# A fitted model's guesses for materials that may not exist

KLuO6Ti2 [C2/c] was studied in ML-HSE, where its estimated band gap equals 5.58 eV.

Ca2GeLi4S8Sn [Pm] was studied in ML-HSEsol, where its estimated band gap equals 3.16 eV.

Within ML-HSE, Ga5In2P3Te6 [F222] is found to have an estimated band gap of 0.91 eV.

O4TeZr [C2/c] was studied in ML-HSE, where its estimated band gap equals 3.68 eV.

BPdAs6 [Amm2] was studied in ML-HSE, where its estimated band gap equals 0.00 eV.

CoKRb4Se4Tl [I4/mmm] was studied in ML-HSE, where its estimated band gap equals 2.07 eV.

Ca6InN2Se [Fm-3m] was studied in ML-HSE, where its estimated band gap equals 0.00 eV.

Within ML-HSE, Br4InRb [P2/c] is found to have an estimated band gap of 3.73 eV.